Calculated results with some random noise added

* β-silicon nitride, zirconium substitutional on silicon (ZrSi): approximate HSE06 hybrid DFT (remark: some electrons of Zr_Si(-2) may be the host's own) ε(-1/-2) − E_v 4.45 eV
* m-hafnium dioxide, tantalum–yttrium complex (TaHf–YHf): approximate HSE06 hybrid DFT ε(+1/0) − E_v 0.6 eV
* rutile GeO2 (P42/mnm), Al on Ge's site next to Al on Ge's site: approximate HSE06 hybrid DFT acceptor ionization energy (0/-1) 0.36 eV
* α-quartz silicon dioxide, germanium–vacancy complex (GeSi–VO): approximate HSE06 hybrid DFT acceptor ionization energy (0/-1) 7.01 eV
* α-aluminium oxide (R-3c), carbon–gallium complex (CO–GaAl): approximate HSE06 hybrid DFT ε(+3/+2) − E_v 2.07 eV
* cubic gallium(III) arsenide, tin–vacancy complex (SnGa–VAs): approximate HSE06 hybrid DFT (remark: Sn_Ga–v_As(-1) can rearrange into a lower defect; Sn_Ga–v_As can rearrange into a lower defect) acceptor ionization energy (0/-1) 0.72 eV
* diamond-cubic germanium, gallium–fluorine complex (Ga_Ge–F_i): approximate HSE06 hybrid DFT ε(0/-2) − E_v 0.58 eV
* A-lanthanum(III) oxide, nitrogen–hydrogen complex (N_O–H_i): approximate HSE06 hybrid DFT (remark: the host may rearrange around N_O–H_i(+2)) ε(+2/0) − E_v 1.98 eV
* rhombohedral lanthanum aluminum oxide, nitrogen–silicon complex (NO–SiAl): approximate HSE06 hybrid DFT ε(+4/+1) − E_v 1.15 eV
* cubic Sc2O3 (Ia-3), N on O's site: approximate HSE06 hybrid DFT ε(+4/+2) − E_v 1.48 eV
* m-zirconium oxide, titanium–vacancy complex (TiZr–VO): approximate HSE06 hybrid DFT ε(+3/+2) − E_v -0.13 eV
* cubic boron nitride (F-43m), vacancy–hydrogen complex (V_B–H_i): approximate HSE06 hybrid DFT ε(-1/-2) − E_v 2.49 eV